Calculated results with some random noise added

{"formula": "Ge", "sg": "Fd-3m", "case": "substitutional P on the Ge sublattice diffusing with a Ge vacancy [-2], diamond-cubic, unpaired electrons: 1", "xc": "approximate r2SCAN", "remark": "At the lowest form or the saddle a carrier is only weakly bound, and spreads over much of the supercell", "migration enthalpy (in all three dimensions) [eV]": 1.41}